Ca3Cd4Si7P14 (I-42d), silicon vacancy defect, in the growth that favours it most by ML-r²SCAN with HSE06 band edges (remark: further charges may be stable) -> ΔHf (EF = E_VBM + Eg/2) 1.7 eV